Surrogate-model predictions for known or invented materials.

Compound	Symmetry	Case	Functional	Result
CaKP	P4/nmm	absolute temperature 300 K	ML-r²SCAN	isotopically pure lattice thermal conductivity 2.3 W/mK
CaTiO3	R-3c	at 300 K	ML-r²SCAN	isotopically pure lattice thermal conductivity 4 W/mK
ZnSiB2N4	Pnc2	temperature: 300	ML-r²SCAN	κ_L (avg., isotopically pure, 300 K, r2SCAN-BTE) 52 W/mK
Ga8SbAs7	Pmm2	at 300 K	ML-r²SCAN+rVV10	isotopically pure lattice thermal conductivity 28 W/mK
SnLa2O5	I4_1/amd	-	ML-r²SCAN	κ_L (avg., isotopically pure, 300 K, r2SCAN-BTE) 5 W/mK
monoclinic LiCsSO4	-	-	ML-r²SCAN	κ_L (avg., isotopically pure, 300 K, r2SCAN-BTE) 0.7 W/mK
W2La3CaCsO12	P1	absolute temperature 300 K	ML-r²SCAN	isotopically pure lattice thermal conductivity 1.8 W/mK
Al2CaTe4	I422	absolute temperature 300 K	ML-r²SCAN+rVV10	isotopically pure lattice thermal conductivity 1.4 W/mK
AlGa2As3	I-4m2	absolute temperature 300 K	ML-r²SCAN+rVV10	isotopically pure lattice thermal conductivity 37 W/mK
LiGdO2	P6_3/mmc	-	ML-r²SCAN	κ_L (avg., isotopically pure, 300 K, r2SCAN-BTE) 7 W/mK
Ag2KPS4	I-42m	absolute temperature 300 K	ML-r²SCAN	isotopically pure lattice thermal conductivity 0.7 W/mK
MoGdN3	C2/c	absolute temperature 300 K	ML-r²SCAN	isotopically pure lattice thermal conductivity 5 W/mK